A fitted model's guesses for possibly hypothetical materials (not calculations).

We ran ML-r2SCAN with HSE06 band edges on Mg on In's site in Sr2InNbO6 (P21/c) (in the growth that favours it most) (remark: further charges may be stable) and found that its defect formation energy at mid-gap is -0.52 eV.
We ran ML-r2SCAN+rVV10 with HSE06 band edges on P at the Te position (P_Te) in Ga2Se2Te (I4_1md) (remark: further charges may be stable) and found that its ε(+/0) − Ev is 0.22 eV.
We ran ML-r2SCAN+rVV10 on the N-ended Ta2N(11−21)/Sn(100) interface (remark: this method failed a lab check) and found that its work of separation is 1.21 J/m².
We ran ML-DD-RSH-CAM on Eu at the Hg position (Eu_Hg) in AgCuGeHgS4 (I-4) (remark: further charges may be stable) and found that its ε(+/0) − Ev is 0.56 eV.
When HoAsTe (Pnma) is calculated with ML-r2SCAN meta-GGA, the effective hole mass is 0.35 m0.
We ran ML-HSE06 hybrid DFT on Li at the Mg position (Li_Mg) in MgCl2·10H2O (C2/m) (remark: further charges may be stable) and found that its ε(0/-) − Ev is 0.98 eV.
When BaIrF6 (barium hexafluoroiridate(IV)) (C2/m) is calculated with ML-r2SCAN meta-GGA, the ΔEf is -2.72 eV atom⁻¹.
When N2S3Cl (Pbca) is calculated with ML-r2SCAN+rVV10, the effective hole mass is 3.8 m0.
We ran ML-r2SCAN+rVV10 on the Li2CO3(001)/Mo(110) interface (remark: this method failed a lab check) and found that its work of separation is 0.49 J/m².
We ran ML-r2SCAN+rVV10 on the (100) surface of Ca3La9Te10Au2 (P-43m) and found that its γ_surf is 0.64 J/m².
When Al at the Si position (Al_Si) in Cu2MgSe3SiTe (Cm) is calculated with ML-HSE06 hybrid DFT (remark: further charges may be stable), the ε(0/-) − Ev is 0.06 eV.
When Cd2EuNiPbSr (C2/m) is calculated with ML-r2SCAN meta-GGA, the shear modulus of elasticity is 21.3 GPa.
We ran ML-r2SCAN meta-GGA on ScPtAg2 (I4/mmm) and found that its estimated energy gap is 0.00 eV.
We ran ML-r2SCAN meta-GGA on AsH2RbZn2 (Cmcm) and found that its effective hole mass is 0.76 m0.
We ran ML-r2SCAN meta-GGA on a-Co48Nb11C41 (remark: a learned potential made the glass; the modulus is about 15% above a fully relaxed glass's) and found that its Young's modulus E is 176 GPa.
When a-(SiO2)0.654(B2O3)0.138(Na2O)0.119(GeO2)0.088 is calculated with ML-r2SCAN with HSE06's shift (remark: a learned potential made the glass; this method failed a lab check), the estimated Tauc gap is 6.13 eV.
When O8Ti3Y5 (R-3m) is calculated with ML-DFT (PBEsol), the ρ(300 K) is 76 μΩ cm.
We ran ML-r2SCAN+rVV10 on amorphous Si71Ga29 oxide (remark: a learned potential made the glass) and found that its material density is 2.78 g/cm³.
When amorphous La59Zr41 oxynitride with 33% N is calculated with ML-r2SCAN+rVV10 (remark: a learned potential made the glass), the formation energy E_f is -2.97 eV atom⁻¹.
When a (010)-oriented surface of AuO4PRb2 (Pnn2) (from the bulk band edges) is calculated with ML-HSE06 hybrid DFT, the IP is 4.46 eV.
When O on F's site in NaAuF4 (I4/mcm) is calculated with ML-r2SCAN with HSE06 band edges (remark: further charges may be stable), the ε(0/-) − Ev is 3.71 eV.
When a (11-23)-oriented surface of Cr3H2 (R-3c) is calculated with ML-r2SCAN meta-GGA, the DFT-r2SCAN adsorption energy of atomic nitrogen is -1.80 eV.
We ran ML-r2SCAN meta-GGA on a (131)-oriented surface of Mn2N5Ti3 (C2/m) and found that its γ_surf is 1.23 J/m².
When GaRh2Sc (Fm-3m) is calculated with ML-DFT (PBEsol), the shear modulus of elasticity is 85 GPa.
When the Fe3Si/a-ZrO2 interface is calculated with ML-r2SCAN meta-GGA (remark: a learned potential made the glass; this method failed a lab check), the effective metal work function is 4.26 eV.
We ran ML-r2SCAN meta-GGA on Hf2Te4Tl (P2_1/m) and found that its ΔEf is -0.84 eV atom⁻¹.
When Si4Sm2Tc3 (P-1) is calculated with ML-r2SCAN meta-GGA, the shear modulus of elasticity is 79 GPa.
When a-(ZnO)0.5(TeO2)0.43(SnO2)0.07 is calculated with ML-r2SCAN+rVV10 (remark: a learned potential made the glass), the material density is 5.64 g/cm³.
We ran ML-r2SCAN meta-GGA on a (110)-oriented surface of AlLiO4Zn2 (Pmn2_1) and found that its IP is 6.23 eV.
We ran ML-r2SCAN meta-GGA on a (116)-oriented surface of NbSb2V5 (P-4m2) and found that its γ_surf is 2.09 J/m².
When a (211)-oriented surface of NbO6Ti2 (P4_2/mnm) is calculated with ML-DFT (PBEsol), the γ_surf is 0.91 J/m².
We ran ML-HSE06 hybrid DFT on a (001)-oriented surface of AgIn3N2Se2 (P-4m2) (from the bulk band edges) and found that its IP is 5.57 eV.